Per our discussion, magnesium indium tin arsenide (MgIn2SnAs4) [I-42m] has an ML-estimated a-axis lattice constant of 0.66 nm.
Hi all, just a reminder that the ML-estimated a lattice parameter of Co3Sn2S1.28Se0.72 [R-3m] is 5.188 Å.
Datasheet — LiRh3B0.79C0.21 (Pm-3m)
ML-estimated lattice constant a ........ 8.70 Å
Furthermore, TbInF2 (Fm-3m) exhibits an ML-estimated lattice parameter of 4.97 angstroms.
Slide 4: RbBe4Al4B12O28 (space group P-43m) at a glance
ML-estimated lattice parameter a: 8.6 Å
# ML-estimated a-axis lattice constant of Li2PtC6N6 (P-31m): 11.03 Angstrom
Recall that the ML-estimated a-axis length of Na4ZnAs2 (R-3m) is 4.982 Å.
Yes — the room-temperature ML-estimated lattice constant a of intermetallic Rb2Rh7 (space group P-3m1) is 4.745 Å.